Estimates, from a fitted model

Cu2H8PbN2F8 features an ML-estimated refraction index of 1.6.